- Bi2MgSiO6 in P21/c, No. 14: ML-r2SCAN highest polar longitudinal frequency 780 cm-1
- cubic NbC(100)/orthorhombic LaYO3(100): ML-r2SCAN+rVV10 with HSE06 band edges (remark: this method failed a lab check) hole barrier 3.71 eV
- C9H14N3O10S3Tb in P-1, No. 2: ML-HSE06 (remark: 4f levels left out) estimated least direct gap 4.50 eV
- Li3LuF6 in C2, No. 5: ML-r2SCAN+rVV10 formation energy with spin-orbit coupling -3.59 eV/atom